Estimated by a model fitted to DFT

fluorite-type NiSi2, In_Si–V_Si complex
functional: ML-r2SCAN
migration barrier: 2 eV

wurtzite AlN (P63mc), Ti_Al substitution beside Fe substituting for Al
functional: surrogate HSE06
binding energy (positive if they attract) (Fermi level at the conduction band's bottom): -0.17 eV

zinc-blende GaAs, first-neighbour pair formed by the Cu interstitial and the O-on-As substitution
functional: estimated HSE06
binding energy of the pair in charge state 0: 1.06 eV

Y3Al5O12, interstitially diffusing Fe in the 0 charge state, garnet
functional: ML-estimated r2SCAN
diffusion barrier: 0.52 eV

4H-SiC, nearest-neighbor pair of a Mn atom at an interstitial site and Mg on the Si site
functional: ML-HSE06
remark: shallow levels aren't counted
ε(+2/+1) above the valence band maximum: 0.1 eV

zinc-blende AlAs, Ba on Al's site next to Hf on Al's site
functional: estimated HSE06
remark: shallow levels aren't counted
+1/0 level below the conduction band minimum: 1.59 eV

polar orthorhombic HfO2, first-neighbour pair formed by the Ta_Hf substitutional defect and K on the Hf sublattice
functional: ML-predicted HSE06
defect-pair binding energy for K_Hf(0) + Ta_Hf(+1) → K_Hf–Ta_Hf(+1): 0.38 eV

ZrSiO4 (I41/amd), C atom at an interstitial site in the +2 charge state, zircon-type
functional: ML-estimated r2SCAN
migration barrier: 1.63 eV

Y2O3, diffusing Ni interstitials, q = +1, bixbyite
functional: ML-estimated r2SCAN
migration enthalpy: 0.92 eV

wurtzite ZnO, Sn atom occupying a Zn site next to a Cl_i interstitial
functional: ML-estimated HSE06
remark: shallow levels aren't counted
transition level below conduction band (+3/+1): 0.66 eV

2H-MoS2, complex of one F atom in an interstitial position and O at a site normally held by S at nearest-neighbour separation
functional: estimated HSE06
binding energy with pair and constituents neutral: 0.34 eV

cubic BAs (F-43m), extra Ni atom between lattice sites immediately neighbouring substitutional K on the B site
functional: ML-estimated HSE06
binding energy (positive if they attract) (between neutral defects): 0.64 eV

rutile GeO2, mobile interstitial Bi with charge +3
functional: ML-predicted HSE06
energy barrier for diffusion (excluding formation): 1.61 eV

cubic Sc2O3 (Ia-3), Ag replacing a Sc atom next to a Ga_O substitution
functional: surrogate HSE06
remark: shallow levels aren't counted
transition level above valence band (-2/-3): 4.28 eV

c-BN, complex of a single C atom replacing B and the Cl-on-N substitution at nearest-neighbour separation
functional: ML-estimated HSE06
remark: shallow levels aren't counted
ε(+1/0) above the valence band maximum: 5.31 eV

monoclinic ZrO2 (P21/c), complex of Be substituting for Zr and a vacant Zr site
functional: surrogate HSE06
binding energy (positive if they attract) (Be_Zr(-2) + v_Zr(-2) → Be_Zr–v_Zr(-4)): 0.59 eV

diamond cubic Si (Fd-3m), one F atom in place of a host Si atom in the first coordination shell of S on the Si sublattice
functional: ML-predicted HSE06
energy released by the reaction F_Si(+1) + S_Si(+1) → F_Si–S_Si(+2): 2.43 eV

zinc-blende CdTe, C_Te with a neighbouring V_Te with charge 0
functional: ML-estimated r2SCAN
migration barrier: 1.56 eV

β-Ga2O3, substitutional Sr on the Ga site immediately neighbouring substitutional Fe on the Ga site
functional: ML-predicted HSE06
remark: shallow levels aren't counted
thermodynamic charge transition level (+1/0) from the valence band: 0.68 eV

InGaAs2, diffusing W interstitials carrying total charge +3, ordered zinc-blende
functional: ML-estimated r2SCAN
activation energy for migration: 1.31 eV

fluorite CeO2, N at an O site paired with an extra, interstitial Li atom
functional: ML-HSE06
association energy for N_O(+4) + Li_i(+1) → N_O–Li_i(+5): -0.2 eV

alpha-quartz SiO2 (P3221), Mg substituting for Si and an interstitial N atom side by side
functional: estimated HSE06
binding energy with pair and constituents neutral: 3.91 eV

zinc-blende ZnSe, Ga at a Zn site next to an extra, interstitial Se atom
functional: estimated HSE06
binding energy, neutral complex from neutral partners: 0.31 eV

GaP (F-43m), vacancy-mediated Si diffusion, zinc-blende, on Ga's site, paired with a vacancy of Ga, charge -2
functional: estimated HSE06
migration barrier: 2.6 eV

zinc-blende ZnTe, nearest-neighbor pair of a H interstitial and Si substituting for Te
functional: surrogate HSE06
binding energy associated with Si_Te(-2) + H_i(+1) → Si_Te–H_i(-1): 1.64 eV

Cu2O (Pn-3m), W migration by the interstitial mechanism, cuprite, charge +1
functional: ML-r2SCAN
diffusion barrier: 0.85 eV

orthorhombic Si2N2O, nearest-neighbor pair of an extra, interstitial lithium atom and antimony in place of one silicon atom
functional: ML-HSE06
association energy for Sb_Si(-1) + Li_i(+1) → Sb_Si–Li_i(0): 1.66 eV

MgO (Fm-3m), Li replacing a Mg atom next to a C_i interstitial
functional: ML-estimated HSE06
binding energy of the neutral pair: 4.25 eV

Hf0.5Zr0.5O2 in hafnia's polar orthorhombic form, with Hf and Zr in alternate (001) planes, As occupying one Hf site adjacent to a single N interstitial
functional: estimated HSE06
binding energy associated with As_Hf(+1) + N_i(+1) → As_Hf–N_i(+2): 0.74 eV

diamond (C), interstitial F atom and the Cl_i defect side by side
functional: estimated HSE06
remark: shallow levels aren't counted
E(0/-1) − E_VBM: 4.14 eV

rutile TiO2, Be on the Ti sublattice adjacent to an interstitial H atom
functional: ML-predicted HSE06
remark: shallow levels aren't counted
energy of the -1/-2 transition above the valence band top: 3.31 eV

zinc-blende InP, Ga_P-O_i complex
functional: ML-estimated HSE06
binding energy of the complex formed via Ga_P(0) + O_i(0) → Ga_P–O_i(0): 0.44 eV